Surrogate-model predictions (not simulated directly)

When In0.25Al0.375Ga0.375Sb/InAs on GaSb(001) is calculated with ML-HSE06 with spin–orbit coupling (remark: this method failed a lab check), the electron barrier from the first layer into the second is -1.21 eV.

We ran ML-HSE06 with spin–orbit coupling on the interface of InGaAs (In fraction 0.75) with InAlAs (In fraction 0.5625) on In<sub>0.75</sub>Ga<sub>0.25</sub>As(110) (remark: this method failed a lab check) and found that its electron barrier from the first layer into the second is 0.48 eV.

We ran ML-HSE06 with spin–orbit coupling on CdSe/In0.8125Al0.1875P on InP(001) (remark: this method failed a lab check) and found that its electron barrier from the first layer into the second is 0.61 eV.

When the interface of InGaSb (In fraction 0.1875) with InAs on Al<sub>0.25</sub>Ga<sub>0.75</sub>Sb(110) is calculated with ML-HSE06 with spin–orbit coupling (remark: this method failed a lab check), the electron barrier from the first layer into the second is -0.88 eV.

We ran ML-HSE06 with spin–orbit coupling on the interface of GeSn (Sn fraction 0.09375) with Zn<sub>0.0625</sub>Cd<sub>0.5</sub>Mg<sub>0.4375</sub>S on Zn<sub>0.0625</sub>Cd<sub>0.9375</sub>S(001) (remark: this method failed a lab check) and found that its electron barrier from the first layer into the second is 0.28 eV.

We ran ML-HSE06 with spin–orbit coupling on the interface of SiGe (Ge fraction 0.75) with SiGe (Ge fraction 0.84375) on Si<sub>0.71875</sub>Ge<sub>0.28125</sub>(001) (remark: this method failed a lab check) and found that its electron barrier from the first layer into the second is 0.04 eV.

We ran ML-HSE06 with spin–orbit coupling on GaP/In0.5625Ga0.4375P on GaAs(110) (remark: this method failed a lab check) and found that its electron barrier from the first layer into the second is 0.01 eV.

We ran ML-HSE06 with spin–orbit coupling on the interface of In<sub>0.5</sub>Al<sub>0.5</sub>As<sub>0.9375</sub>P<sub>0.0625</sub> with InAlAs (In fraction 0.25) on GaAs(110) (remark: this method failed a lab check) and found that its electron barrier from the first layer into the second is 0.05 eV.

We ran ML-HSE06 with spin–orbit coupling on the interface of AlAsP (P fraction 0.375) with CdMgS (Cd fraction 0.3125) on GaAs<sub>0.375</sub>P<sub>0.625</sub>(001) (remark: this method failed a lab check) and found that its electron barrier from the first layer into the second is -0.01 eV.

When the interface of InGaSb (In fraction 0.3125) with AlGaSb (Al fraction 0.125) on GaSb(001) is calculated with ML-HSE06 with spin–orbit coupling (remark: this method failed a lab check), the electron barrier from the first layer into the second is 0.19 eV.

We ran ML-HSE06 with spin–orbit coupling on the interface of InAlP (In fraction 0.9375) with Al<sub>0.625</sub>Ga<sub>0.375</sub>As<sub>0.5</sub>Sb<sub>0.5</sub> on In<sub>0.482</sub>Al<sub>0.518</sub>As(001) (remark: this method failed a lab check) and found that its electron barrier from the first layer into the second is 0.66 eV.

We ran ML-HSE06 with spin–orbit coupling on the interface of GaSb with In<sub>0.1875</sub>Al<sub>0.8125</sub>As<sub>0.125</sub>Sb<sub>0.875</sub> on InP<sub>0.5625</sub>Sb<sub>0.4375</sub>(001) (remark: this method failed a lab check) and found that its electron barrier from the first layer into the second is 0.55 eV.

We ran ML-HSE06 with spin–orbit coupling on the interface of AlGaAs (Al fraction 0.5625) with GaAsP (P fraction 0.3125) on ZnSe(001) (remark: this method failed a lab check) and found that its electron barrier from the first layer into the second is -0.15 eV.

We ran ML-HSE06 with spin–orbit coupling on Ge/Si0.21875Ge0.65625Sn0.125 on Si0.5Ge0.5(001) (remark: this method failed a lab check) and found that its electron barrier from the first layer into the second is -0.13 eV.

When the interface of MgSeTe (Te fraction 0.25) with Al<sub>0.5</sub>Ga<sub>0.5</sub>As<sub>0.25</sub>P<sub>0.75</sub> on Al<sub>0.9375</sub>Ga<sub>0.0625</sub>As(110) is calculated with ML-HSE06 with spin–orbit coupling (remark: this method failed a lab check), the electron barrier from the first layer into the second is -0.02 eV.

When the interface of AlAsP (P fraction 0.625) with Al<sub>0.25</sub>Ga<sub>0.75</sub>As<sub>0.8125</sub>P<sub>0.1875</sub> on GaP(001) is calculated with ML-HSE06 with spin–orbit coupling (remark: this method failed a lab check), the electron barrier from the first layer into the second is 0.48 eV.

We ran ML-HSE06 with spin–orbit coupling on the interface of AlGaAs (Al fraction 0.75) with AlGaP (Al fraction 0.25) on AlAs<sub>0.125</sub>P<sub>0.875</sub>(001) (remark: this method failed a lab check) and found that its electron barrier from the first layer into the second is 0.11 eV.

We ran ML-HSE06 with spin–orbit coupling on the interface of In<sub>0.6875</sub>Al<sub>0.3125</sub>As<sub>0.75</sub>Sb<sub>0.25</sub> with GaSb on Al<sub>0.9375</sub>Ga<sub>0.0625</sub>Sb(001) (remark: this method failed a lab check) and found that its electron barrier from the first layer into the second is 0.42 eV.

We ran ML-HSE06 with spin–orbit coupling on the interface of InAsSb (Sb fraction 0.125) with In<sub>0.5</sub>Al<sub>0.5</sub>As<sub>0.875</sub>Sb<sub>0.125</sub> on AlAs<sub>0.8125</sub>Sb<sub>0.1875</sub>(001) (remark: this method failed a lab check) and found that its electron barrier from the first layer into the second is 0.69 eV.

We ran ML-HSE06 with spin–orbit coupling on the interface of AlAsP (P fraction 0.5) with SiGe (Ge fraction 0.21875) on AlAs<sub>0.5</sub>P<sub>0.5</sub>(110) (remark: this method failed a lab check) and found that its electron barrier from the first layer into the second is -0.04 eV.

We ran ML-HSE06 with spin–orbit coupling on the interface of SiGe (Ge fraction 0.9375) with Si<sub>0.6875</sub>Ge<sub>0.1875</sub>Sn<sub>0.125</sub> on GaAs(001) (remark: this method failed a lab check) and found that its electron barrier from the first layer into the second is -0.29 eV.

When the interface of In<sub>0.125</sub>Ga<sub>0.875</sub>P<sub>0.75</sub>Sb<sub>0.25</sub> with AlAsP (P fraction 0.25) on Si<sub>0.75</sub>Ge<sub>0.25</sub>(001) is calculated with ML-HSE06 with spin–orbit coupling (remark: this method failed a lab check), the electron barrier from the first layer into the second is -0.32 eV.

We ran ML-HSE06 with spin–orbit coupling on the interface of HgZnS (Hg fraction 0.5) with ZnSSe (Se fraction 0.875) on GaAs(001) (remark: this method failed a lab check) and found that its electron barrier from the first layer into the second is 1.07 eV.

We ran ML-HSE06 with spin–orbit coupling on the interface of ZnCdSe (Zn fraction 0.5) with In<sub>0.375</sub>Ga<sub>0.625</sub>As<sub>0.8125</sub>Sb<sub>0.1875</sub> on InP(001) (remark: this method failed a lab check) and found that its electron barrier from the first layer into the second is -0.18 eV.

When the interface of InGaAs (In fraction 0.25) with In<sub>0.375</sub>Ga<sub>0.625</sub>As<sub>0.8125</sub>Sb<sub>0.1875</sub> on Ge(110) is calculated with ML-HSE06 with spin–orbit coupling (remark: this method failed a lab check), the electron barrier from the first layer into the second is -0.05 eV.

When the interface of In<sub>0.375</sub>Al<sub>0.375</sub>Ga<sub>0.25</sub>As with AlAs on In<sub>0.375</sub>Ga<sub>0.625</sub>As(001) is calculated with ML-HSE06 with spin–orbit coupling (remark: this method failed a lab check), the electron barrier from the first layer into the second is 0.17 eV.

We ran ML-HSE06 with spin–orbit coupling on the interface of In<sub>0.125</sub>Al<sub>0.4375</sub>Ga<sub>0.4375</sub>As with Al<sub>0.5625</sub>Ga<sub>0.4375</sub>As<sub>0.5625</sub>P<sub>0.4375</sub> on GaAs(001) (remark: this method failed a lab check) and found that its electron barrier from the first layer into the second is -0.16 eV.

When the interface of GaAsP (P fraction 0.125) with InP on GaAs(001) is calculated with ML-HSE06 with spin–orbit coupling (remark: this method failed a lab check), the electron barrier from the first layer into the second is -0.21 eV.

When the interface of SiGe (Ge fraction 0.65625) with SiGe (Ge fraction 0.21875) on Ge(001) is calculated with ML-HSE06 with spin–orbit coupling (remark: this method failed a lab check), the electron barrier from the first layer into the second is -0.42 eV.

We ran ML-HSE06 with spin–orbit coupling on AlSb/Hg0.3125Cd0.6875Se on GaAs(001) (remark: this method failed a lab check) and found that its electron barrier from the first layer into the second is -0.90 eV.

We ran ML-HSE06 with spin–orbit coupling on In0.9375Al0.0625As0.875P0.125/ZnTe on InAs0.4375P0.5625(001) (remark: this method failed a lab check) and found that its electron barrier from the first layer into the second is 1.43 eV.

When the interface of Al<sub>0.5625</sub>Ga<sub>0.4375</sub>As<sub>0.625</sub>Sb<sub>0.375</sub> with In<sub>0.5625</sub>Al<sub>0.1875</sub>Ga<sub>0.25</sub>As on InP(001) is calculated with ML-HSE06 with spin–orbit coupling (remark: this method failed a lab check), the electron barrier from the first layer into the second is -0.77 eV.